# ML estimates for real and hypothetical materials (not simulated directly)

We ran ML-r2SCAN+rVV10 on VPSeS$_{3}$ (C2/m) (300 K) and found that its tunnelling percent of conductivity is 2.
We ran ML-r2SCAN meta-GGA on Sr$_{2}$Cu$_{2}$HfSe$_{5}$ (C2/m) (300 K) and found that its tunnelling percent of conductivity is 15.
When VCuO$_{3}$ (Pnma) (300 K) is calculated with ML-r2SCAN meta-GGA, the tunnelling percent of conductivity is 18.
When SrCa(SO$_{4}$)$_{2}$ (Amm2) (300 K) is calculated with ML-r2SCAN meta-GGA, the tunnelling percent of conductivity is 19.
When Ba$_{5}$AlInSe$_{8}$ (P4$_{1}$2$_{1}$2) (300 K) is calculated with ML-r2SCAN+rVV10, the tunnelling percent of conductivity is 26.
We ran ML-r2SCAN meta-GGA on YGa12AgSe15O (P21) (at 300 K) and found that its tunnelling percent of conductivity is 19.
We ran ML-r2SCAN meta-GGA on MgCdIr2Rh4S12 (R3) (at 300 K) and found that its tunnelling percent of conductivity is 2.
We ran ML-r2SCAN meta-GGA on CaNiSi$_{2}$As$_{4}$ (I$\bar{4}$) (300 K) and found that its tunnelling percent of conductivity is 13.
We ran ML-r2SCAN meta-GGA on KNd$_{2}$InS$_{4}$ (Cmcm) (300 K) and found that its tunnelling percent of conductivity is 11.
When CdIn$_{2}$Te$_{4}$ (I$\bar{4}$) (300 K) is calculated with ML-r2SCAN+rVV10, the tunnelling percent of conductivity is 2.
When Ag$_{2}$ZnIn$_{2}$S$_{5}$ (Cm) (300 K) is calculated with ML-r2SCAN meta-GGA, the tunnelling percent of conductivity is 9.
We ran ML-r2SCAN+rVV10 on Rb2Se (Fm-3m) (at 300 K) and found that its tunnelling percent of conductivity is 3.
We ran ML-r2SCAN meta-GGA on AlGeSbO6 (P-1) (at 300 K) and found that its tunnelling percent of conductivity is 2.
When Sr$_{3}$Ta$_{6}$Si$_{4}$O$_{26}$ (P$\bar{6}$2m) (300 K) is calculated with ML-r2SCAN meta-GGA, the tunnelling percent of conductivity is 46.
We ran ML-r2SCAN+rVV10 on Ba$_{3}$Zn$_{2}$O$_{4}$Br$_{2}$ (I4/mmm) (300 K) and found that its tunnelling percent of conductivity is 11.
When Sr$_{9}$Re$_{2}$O$_{15}$ (Fdd2) (300 K) is calculated with ML-r2SCAN meta-GGA, the tunnelling percent of conductivity is 33.
We ran ML-r2SCAN+rVV10 on GaInSe$_{3}$ (Cc) (300 K) and found that its tunnelling percent of conductivity is 3.
When Ra$_{2}$PdSb (Fm$\bar{3}$m) (300 K) is calculated with ML-r2SCAN+rVV10, the tunnelling percent of conductivity is 9.
We ran ML-r2SCAN meta-GGA on Ca5MnCdC2O11 (C2/m) (at 300 K) and found that its tunnelling percent of conductivity is 24.
When Ag2CdSnSe2S2 (C2) (at 300 K) is calculated with ML-r2SCAN meta-GGA, the tunnelling percent of conductivity is 27.
When Cs$_{2}$Ti(IO$_{3}$)$_{6}$ (R$\bar{3}$) (300 K) is calculated with ML-r2SCAN meta-GGA, the tunnelling percent of conductivity is 30.
We ran ML-r2SCAN meta-GGA on SrZnBe$_{2}$(AlO$_{3}$)$_{2}$F$_{2}$ (P$\bar{3}$) (300 K) and found that its tunnelling percent of conductivity is 10.
When Zr$_{3}$SiO$_{8}$ (C2) (300 K) is calculated with ML-r2SCAN meta-GGA, the tunnelling percent of conductivity is 13.
We ran ML-r2SCAN meta-GGA on CeAgSeTe (P21) (at 300 K) and found that its tunnelling percent of conductivity is 21.